None of the values below was calculated or measured; each is a machine-learned estimate of what the named method would yield. Some random noise has been added.

The ML-r2SCAN prediction for the segregation energy (energy change on moving the dopant from inside the semiconductor to its most stable interface site) of S at an interstitial site at the junction of VSi2 and SiGe(001) (remark: an idealized interface) is about -2.6 eV.
For reference, the ML-r2SCAN segregation energy (negative when the best interface site is more stable than a site inside the semiconductor) for the Zn_Ge substitutional defect at the plane of contact between W and Ge(111) (remark: an idealized interface) is about -1.0 eV.
Density functional theory with ML-r2SCAN puts the interfacial segregation energy (energy at the preferred interface site, taking the semiconductor interior as zero) for an interface between Y5Ge3 (Mn5Si3 type) and Si(111) containing one Sc atom in an interstitial position (remark: an idealized interface) at -1.6 eV.
In this work, the best-site segregation energy (interface minus semiconductor interior) for a substitutional C atom at the plane of contact between Cu (fcc) and Si(111) (remark: an idealized interface) at the ML-r2SCAN level is -0.4 eV.
According to ML-r2SCAN, the interfacial segregation energy for an extra Cr atom between lattice sites in the interfacial region of ScGa2 (relaxed from COD 1523235)/Si(001) (remark: an idealized interface) equals -2.3 eV.
[ML-r2SCAN] The dopant segregation energy (best interface site relative to the semiconductor interior, negative if the interface is preferred) for Sn occupying one Ge site at the interface that Ge(001) forms with Re (remark: an idealized interface) is about -0.36 eV.
Note that the ML-r2SCAN segregation energy (energy change on moving the dopant from inside the semiconductor to its most stable interface site) for an interface between CoSi2 and Ge(111) containing substitutional Sb (remark: an idealized interface) is -1.26 eV.
Method: ML-r2SCAN; property: segregation energy (final minus initial energy as the dopant leaves the semiconductor interior for the best interface site); structure: a substitutional S atom at the junction of ScPd and Ge(001) (remark: an idealized interface); value: -3.92 eV.
Note that the ML-r2SCAN segregation energy per atom (most stable interface position minus a position inside the semiconductor) for an interface between Er5Si3 and SiGe(001) containing substitutional Te on the Si site (remark: an idealized interface) is -2.38 eV.
Estimated dopant segregation energy (best interface site relative to the semiconductor interior, negative if the interface is preferred) for interstitial C located at the Si(111)/Ta2Ni boundary (remark: an idealized interface) (ML-r2SCAN): -1.98 eV.
Checked the ML-r2SCAN interface segregation energy (lowest-energy interface site minus semiconductor bulk site) for the Ni2Ge/Si(110) heterointerface hosting the Li interstitial (remark: an idealized interface) and got about -0.8 eV.
Property: segregation energy per atom (most stable interface position minus a position inside the semiconductor); system: the PdAs2/Si(001) heterointerface hosting the Cu_i defect (remark: an idealized interface); ML-r2SCAN value: -1.71 eV.
For a system consisting of substitutional Te on the Si site at the interface between Y2Au (relaxed from COD 2018284) and Si(001) (remark: an idealized interface), the ML-r2SCAN dopant segregation energy (positive if the dopant prefers the semiconductor interior to every interface site) is -3.7 eV.
In the ML-r2SCAN description of P substituting for Si at an interface site in the YB2/Si(001) stack (remark: an idealized interface), the segregation energy is -1.43 eV.
With exchange and correlation described by ML-r2SCAN, the interface segregation energy (referenced to the dopant inside the semiconductor, negative if the best interface site attracts it) for the HfN (rock salt)/Si(110) heterointerface hosting one Sb atom in place of a host Si atom (remark: an idealized interface) is about -1.66 eV.
For a single Te atom replacing Si at the Si(001) face beneath a layer of Nb (remark: an idealized interface), the interface segregation energy (lowest-energy interface site minus semiconductor bulk site) at the ML-r2SCAN level of theory is -2.04 eV.
